Estimates for ideal, clean interfaces

erbium(0001) (P6_3/mmc) grown on distrontium silicide (100) (Pnma); ML-r²SCAN+rVV10 (remark: this method failed a lab check: work of separation); W_sep 1.26 J/m2
PtCoO2(11-20) (R-3m) grown on TiRu(110) (Pm-3m); ML-r²SCAN+rVV10; W_sep 3.75 J/m2
YGe(010) (Cmcm) grown on zinc telluride (110) (F-43m); ML-r²SCAN+rVV10 (remark: this method failed a lab check: work of separation); W_sep 1.06 J/m2
Pm-3m NiAl(110) on I4/mmm TiH2(101); ML-r²SCAN+rVV10; W_sep 2.21 J/m2